Machine-learning estimates for materials that may not exist (not first-principles results).

benitoite-type TlGe3TaO9 by ML-r2SCAN -> conduction-band effective mass 1.4 m₀
Tl2CF2 [P-1] by ML-r²SCAN+rVV10 -> conduction-band effective mass 0.5 m₀